monoclinic magnesium molybdate (MgMoO<sub>4</sub>) (space group P2<sub>1</sub>/c) by ML-r2SCAN+U → elastic tensor component C<sub>66</sub> 32.6 GPa